ML estimates for possibly hypothetical materials (not simulated directly)

With ML-r²SCAN, we obtain for Ag1 Li1 O4 S1 (P31c) an ion-clamped dielectric constant (r²SCAN) of 2.62.